Surrogate-model predictions for possibly hypothetical materials.

Calculations on CsAsH2SO3 in C2/c with ML-r2SCAN meta-GGA yield an elastic constant (C33) of 26 GPa.

Calculations on rhombohedral NaV$_2$Ni$_2$RhSe$_6$ in R3m, No. 160 with ML-r2SCAN meta-GGA yield an elastic constant (C33) of 85 GPa.

Calculations on tetragonal Fe$_2$CdAg$_3$O$_6$ in P4/mmm, No. 123 with ML-r2SCAN meta-GGA yield an elastic constant (C33) of 327 GPa.

With ML-r2SCAN meta-GGA, we obtain for hexagonal Ir$_4$Zn$_3$Ge in P-6m2, No. 187 an elastic constant (C33) of 368 GPa.

With ML-r2SCAN meta-GGA, we obtain for Mg2ReH6 in P21/c an elastic constant (C33) of 106 GPa.

With ML-r2SCAN meta-GGA, we obtain for monoclinic Sr$_3$Ca$_{10}$Al$_9$Au$_5$ in C2/m, No. 12 an elastic constant (C33) of 66 GPa.

Calculations on trigonal Sr$_3$TeO$_2$ in P-3m1, No. 164 with ML-r2SCAN+rVV10 yield an elastic constant (C33) of 113 GPa.

With ML-r2SCAN meta-GGA, we obtain for YFe2Si in Pnma an elastic constant (C33) of 174 GPa.

With ML-r2SCAN meta-GGA, we obtain for Sc8Zn2Si7Sn2C2 in Amm2 an elastic constant (C33) of 170 GPa.

Calculations on triclinic C$_{13}$H$_{10}$ClNO in P-1, No. 2 with ML-r2SCAN meta-GGA yield an elastic constant (C33) of 24 GPa.

With ML-r2SCAN+rVV10, we obtain for monoclinic Ag$_2$HgSiTe$_3$Se in Cm, No. 8 an elastic constant (C33) of 51 GPa.

Calculations on tetragonal Ba$_5$Tm$_8$Ca$_4$O$_{21}$ in I4/m, No. 87 with ML-r2SCAN meta-GGA yield an elastic constant (C33) of 253 GPa.